Machine-learning estimates for real and hypothetical materials (not first-principles results)

ML-r2SCAN+rVV10 run on Zr4Sb2AuS11 (No. 5) finished: reflectivity at 450 nm = 34.9 %
ML-r²SCAN run on VW2Pd (P4/mmm) finished: reflectivity at 450 nm = 57.1 %
ML-r²SCAN run on Ag7AuNi4 (No. 12) finished: reflectivity at 450 nm = 56.4 %
ML-r²SCAN run on Sc14Al32Bi2Rh7 (No. 189) finished: reflectivity at 450 nm = 53.0 %